Properties predicted by machine learning (not simulated directly):

β-Al0.5Ga1.5O3/β-Al0.75In0.5Ga0.75O3 heterostructure, pseudomorphic on β-Al1.25Ga0.75O3(010) by an ML model of a dielectric-dependent hybrid with spin–orbit coupling (remark: this method failed a lab check) => electron barrier from the first layer into the second layer -0.68 eV
β-Al1.5In0.25Ga0.25O3/β-Al0.75In0.25GaO3 heterostructure, pseudomorphic on β-Al0.5Ga1.5O3(001) by an ML model of a dielectric-dependent hybrid with spin–orbit coupling (remark: this method failed a lab check) => electron barrier from the first layer into the second layer -0.45 eV
La0.5Bi0.5LuO3/PbZrO3 heterostructure, pseudomorphic on KNbO3(001) by an ML model of a dielectric-dependent hybrid with spin–orbit coupling (remark: this method failed a lab check) => electron barrier from the first layer into the second layer -1.00 eV
KNbO3/BaSnO3 heterostructure, pseudomorphic on Ba0.5Pb0.5TiO3(001) by an ML model of a dielectric-dependent hybrid with spin–orbit coupling (remark: this method failed a lab check) => electron barrier from the first layer into the second layer 0.17 eV
β-Al1.5In0.5O3/β-Ga2O3 heterostructure, pseudomorphic on β-Al0.75Ga1.25O3(001) by an ML model of a dielectric-dependent hybrid with spin–orbit coupling (remark: this method failed a lab check) => electron barrier from the first layer into the second layer -0.76 eV
β-Al1.5In0.5O3/β-Al1.25In0.25Ga0.5O3 on β-Al0.25Ga1.75O3(−201) by an ML model of a dielectric-dependent hybrid with spin–orbit coupling (remark: this method failed a lab check) => electron barrier from the first layer into the second layer -0.22 eV
β-Al1.25In0.5Ga0.25O3/β-Al1.5In0.25Ga0.25O3 heterostructure, pseudomorphic on β-Ga2O3(010) by an ML model of a dielectric-dependent hybrid with spin–orbit coupling (remark: this method failed a lab check) => electron barrier from the first layer into the second layer 0.58 eV
La0.5Y0.5LuO3/Sr0.5Pb0.5HfO3 on Ba0.5Pb0.5ZrO3(001) by an ML model of a dielectric-dependent hybrid with spin–orbit coupling (remark: this method failed a lab check) => electron barrier from the first layer into the second layer -1.86 eV
SrHfO3/BiAl0.5Y0.5O3 heterostructure, pseudomorphic on Ba0.5Sr0.5ZrO3(001) by an ML model of a dielectric-dependent hybrid with spin–orbit coupling (remark: this method failed a lab check) => electron barrier from the first layer into the second layer -2.05 eV
SrZr0.75Ti0.25O3/PbHfO3 heterostructure, pseudomorphic on Ba0.5Pb0.5TiO3(001) by an ML model of a dielectric-dependent hybrid with spin–orbit coupling (remark: this method failed a lab check) => electron barrier from the first layer into the second layer -0.55 eV
β-Al1.25Ga0.75O3/β-Al0.5In0.5GaO3 heterostructure, pseudomorphic on β-Ga2O3(010) by an ML model of a dielectric-dependent hybrid with spin–orbit coupling (remark: this method failed a lab check) => electron barrier from the first layer into the second layer -1.40 eV
β-Al1.5In0.25Ga0.25O3/β-Al0.5In0.5GaO3 heterostructure, pseudomorphic on β-Al0.75In0.5Ga0.75O3(−201) by an ML model of a dielectric-dependent hybrid with spin–orbit coupling (remark: this method failed a lab check) => electron barrier from the first layer into the second layer -0.75 eV
PbZr0.25Ti0.75O3/Ba0.5Pb0.5HfO3 heterostructure, pseudomorphic on SrTiO3(001) by an ML model of a dielectric-dependent hybrid with spin–orbit coupling (remark: this method failed a lab check) => electron barrier from the first layer into the second layer 1.00 eV
β-Al1.5Ga0.5O3/β-AlIn0.25Ga0.75O3 heterostructure, pseudomorphic on β-AlIn0.25Ga0.75O3(001) by an ML model of a dielectric-dependent hybrid with spin–orbit coupling (remark: this method failed a lab check) => electron barrier from the first layer into the second layer -0.77 eV
β-Al1.25Ga0.75O3/β-Al0.5In0.5GaO3 heterostructure, pseudomorphic on β-In0.5Ga1.5O3(−201) by an ML model of a dielectric-dependent hybrid with spin–orbit coupling (remark: this method failed a lab check) => electron barrier from the first layer into the second layer -0.69 eV
LaAl0.75Sc0.25O3/YAlO3 on CaZr0.5Ti0.5O3(001) by an ML model of a dielectric-dependent hybrid with spin–orbit coupling (remark: this method failed a lab check) => electron barrier from the first layer into the second layer 0.91 eV